Properties predicted by machine learning for materials that may not exist (not first-principles results).

Formula, Space group, Functional, Valence spin splitting [meV]
cubic Ni14Ag3C7OF43, No. 225, ML-r2SCAN+SOC, 0.00